Crystal & Space group & Functional & Energy of the lowest-lying plasmon [eV] \\
\hline
Zr$_{6}$RhRu intermetallic & R$\bar{3}$ & ML-r2SCAN meta-GGA & 13.7 \\